# Values estimated by a neural network for real and hypothetical materials (not first-principles results)

[ML-r2SCAN+rVV10] triclinic C16H26Ga2Cl4O12 (P-1): Poisson's ratio (μ) = 0.290
[ML-r2SCAN meta-GGA] MnSi3Mo2N8 (P21/c): calculated density = 4.89 g/cm3